| formula | space group | system | method | surface energy per unit area [J/m^2] |
|---|---|---|---|---|
| MnSb2O6 | P-31m | (0001) surface | ML-DFT-r2SCAN | 0.7 |
| Mg$_{6}$Rh$_{5}$Pd (100) | #65 | - | ML-DFT-r2SCAN | 1.7 |